Compound, Space group, Case, Method, Remark, Result
Pt15Zn4Sb, No. 123, -, ML-r²SCAN+rVV10, -, plasma energy ħω_p 3.96 eV
"NaTaO3/Sr0.5Pb0.5SnO3 heterostructure, coherently strained to (001)-oriented BaSnO3", -, -, an ML model of a dielectric-dependent hybrid + spin-orbit coupling, this method failed a lab check, band offset VBM(NaTaO3) − VBM(Sr0.5Pb0.5SnO3) -0.30 eV
Sr3BiIrO6(11-20) surface, No. 167, from the bulk band edges, ML-HSE06 hybrid DFT, -, ionization potential 2.96 eV
amorphous SiO2/HfO2 gate stack with 50% Ta–50% Sc oxide dipole layer, -, -, ML-r2SCAN meta-GGA, a learned potential made the glass; this method failed a lab check; the HfO2 is largely crystalline, ΔV_th -0.095 V
zircon-type ZrSiO4 (110)/cubic Mg2Ge (111) stack, -, -, ML-r²SCAN+rVV10 with HSE06 band edges, -, band offset VBM(ZrSiO4) − VBM(Mg2Ge) -5.51 eV
P21/c TaON(100) on Pnma GeSe(001), -, -, ML-r²SCAN+rVV10 with HSE06 band edges, -, band offset VBM(TaON) − VBM(GeSe) -2.39 eV
ordered RbI0.25Cl0.75, No. 139, -, ML-HSE06 hybrid DFT, -, estimated band-gap energy 5.35 eV
LaCrWO6, No. 163, -, ML-r²SCAN+U, -, shear elastic modulus 57 GPa
CaZr2WO8, No. 121, T = 300 K, ML-r2SCAN meta-GGA, -, phonon thermal conductivity of the isotopically pure crystal 2.58 W/(m K)
bilayer BiS2, -, -, ML-r²SCAN+rVV10, this method failed a lab check, work of adhesion 0.374 J/m2
1L MoSe2/Rh (110), -, -, ML-r²SCAN+rVV10, -, unrelaxed work of separation W_sep 1.57 J/m2
"Mg0.1875Zn0.8125O/Mg0.125Cd0.25Zn0.625O heterostructure, coherently strained to (0001)-oriented AlN", -, -, ML-HSE06 + spin-orbit coupling, this method failed a lab check, band offset CBM(Mg0.125Cd0.25Zn0.625O) − CBM(Mg0.1875Zn0.8125O) -0.68 eV
Sr4Mg2Br3F9, No. 130, -, ML-r²SCANh, -, heat of formation -3.69 eV/atom
"film of fcc Cu (110) on B2 TlCl (110), lattice match 3", -, -, ML-r²SCAN+rVV10, this method failed a lab check, interfacial work of separation 0.98 J/m2
Ni2CdWO6, No. 14, -, ML-HSE06 hybrid DFT, without LO-TO splitting, highest phonon wavenumber at q = 0 (without LO–TO splitting) 849 cm^-1
melt-quenched amorphous La0.81Hf0.19Ox, -, -, ML-r²SCAN+rVV10, a learned potential made the glass, formation energy relative to the pure elements -3.71 eV/atom